Estimates for ideal, clean interfaces

a P42/mnm CoGa3(001)/Pm-3m BaZrO3(100) junction was studied in ML-predicted r2SCAN+rVV10 (remark: this method failed a lab check: work of separation), where its work of separation W_sep equals 1.5 J m⁻².

a Pm-3m FeNi3(111)/P3121 GaPO4(0001) junction was studied in ML-predicted r2SCAN+rVV10 (remark: this method failed a lab check: work of separation), where its work of separation W_sep equals 2.09 J m⁻².

an I4/m Ta4N5(100)/P63mc CdS(10-10) junction was studied in ML-predicted r2SCAN+rVV10 (remark: this method failed a lab check: work of separation), where its work of separation W_sep equals 1.72 J m⁻².

Within ML-predicted r2SCAN+rVV10, rhenium diboride-type ReB2(10−10) covered by Ta(110) (remark: this method has passed no lab check, and failed one on pairs that react) is found to have a work of separation W_sep of 5.98 J m⁻².

Within ML-predicted r2SCAN+rVV10, Pbam Ti9Se2(010) on Pm-3m TiRe(110) is found to have a work of separation W_sep of 3.52 J m⁻².

a Pm-3m YbPd(110)/I-42m V3S(100) junction was studied in ML-predicted r2SCAN+rVV10, where its work of separation W_sep equals 2.22 J m⁻².

a R-3m RbLaSe2(0001)/R3m InSe(0001) junction was studied in ML-predicted r2SCAN+rVV10, where its work of separation W_sep equals 0.15 J m⁻².

Within ML-predicted r2SCAN+rVV10, a Fm-3m LaMg3(100)/Fd-3m HfMo2(100) junction is found to have a work of separation W_sep of 3.47 J m⁻².

a Pmmn TaNi3(100)/R-3m PtCoO2(0001) junction was studied in ML-predicted r2SCAN+rVV10, where its work of separation W_sep equals 6.19 J m⁻².

a P21/m ZrSe3(001)/Pnma YScO3(100) junction was studied in ML-predicted r2SCAN+rVV10, where its work of separation W_sep equals 0.48 J m⁻².

Within ML-predicted r2SCAN+rVV10, P6/mmm YCo5(0001) on Fm-3m DyH2(111) is found to have a work of separation W_sep of 2.64 J m⁻².

Within ML-predicted r2SCAN+rVV10, a Pmmn RuB2(110)/Im-3m Mo(111) junction is found to have a work of separation W_sep of 4.16 J m⁻².

Within ML-predicted r2SCAN+rVV10, an Im-3m Fe(100)/Cmcm ZrGe2(021) junction is found to have a work of separation W_sep of 3.09 J m⁻².

Within ML-predicted r2SCAN+rVV10, Pm-3m LiTl(111) on Cmce KO(111) (remark: this method failed a lab check: work of separation) is found to have a work of separation W_sep of 1.07 J m⁻².

a F-43m GaP(100)/I-4 Cu2ZnSnS4(100) junction was studied in ML-predicted r2SCAN+rVV10, where its work of separation W_sep equals 2.92 J m⁻².

a F-43m NiMnSb(100)/F-43m GaAs(110) junction was studied in ML-predicted r2SCAN+rVV10 (remark: this method failed a lab check: work of separation), where its work of separation W_sep equals 1.82 J m⁻².

MnP-type NiSi(210) covered by Ru(0001) was studied in ML-predicted r2SCAN+rVV10 (remark: this method has passed no lab check, and failed one on pairs that react), where its work of separation W_sep equals 4.27 J m⁻².

Within ML-predicted r2SCAN+rVV10, a P4/mbm Hf3Si2(110)/R-3m YOF(0001) junction (remark: this method failed a lab check: work of separation) is found to have a work of separation W_sep of 1.28 J m⁻².

Pnma Nb2C(100) on Cmc21 Rb2S3(110) was studied in ML-predicted r2SCAN+rVV10 (remark: this method failed a lab check: work of separation), where its work of separation W_sep equals 1.68 J m⁻².

a Fm-3m PbS(100)/P-62m NaO(10-10) junction was studied in ML-predicted r2SCAN+rVV10, where its work of separation W_sep equals 0.82 J m⁻².

a R-3m AgScO2(0001)/P3221 SiO2(10-10) junction was studied in ML-predicted r2SCAN+rVV10, where its work of separation W_sep equals 1.54 J m⁻².

a P63/mmc Os(0001)/C2/c SrSiO3(10-1) junction was studied in ML-predicted r2SCAN+rVV10 (remark: this method failed a lab check: work of separation), where its work of separation W_sep equals 0.93 J m⁻².

Ca(111) on SrO-ended SrTiO3(001) (cubic perovskite structure) was studied in ML-predicted r2SCAN+rVV10 (remark: this method failed a lab check: a work of adhesion's change between two substrates), where its work of separation W_sep equals 0.62 J m⁻².

an I-42m Cu2CdGeTe4(001)/I41/amd HfSiO4(110) junction was studied in ML-predicted r2SCAN+rVV10, where its work of separation W_sep equals 0.33 J m⁻².

Within ML-predicted r2SCAN+rVV10, Fm-3m PbS(110) on I4/mmm Th2N2Te(103) is found to have a work of separation W_sep of 0.68 J m⁻².

Ibam Ba2ZnSb2(110) on P42/nmc HfO2(100) was studied in ML-predicted r2SCAN+rVV10, where its work of separation W_sep equals 0.66 J m⁻².

orthorhombic perovskite-type LaScO3(010) covered by Ce(111) was studied in ML-predicted r2SCAN+rVV10 (remark: this method failed a lab check: a work of adhesion's change between two substrates), where its work of separation W_sep equals 2 J m⁻².

Within ML-predicted r2SCAN+rVV10, Cu3Au(111) on CaTiO3(100) (orthorhombic perovskite structure) (remark: this method failed a lab check: a work of adhesion's change between two substrates) is found to have a work of separation W_sep of 0.83 J m⁻².

P4/mmm NbIr(101) on P213 PtAl(110) was studied in ML-predicted r2SCAN+rVV10, where its work of separation W_sep equals 3.71 J m⁻².

a P63/mmc MoSe2(0001)/R-3m KTbS2(10-14) junction was studied in ML-predicted r2SCAN+rVV10, where its work of separation W_sep equals 0.28 J m⁻².

FeB-type TiSi(001) covered by Ag(111) was studied in ML-predicted r2SCAN+rVV10 (remark: this method has passed no lab check, and failed one on pairs that react), where its work of separation W_sep equals 2.16 J m⁻².

rock salt-type HfN(001) covered by Cu3Au(111) was studied in ML-predicted r2SCAN+rVV10 (remark: this method has passed no lab check, and failed one on pairs that react), where its work of separation W_sep equals 2.71 J m⁻².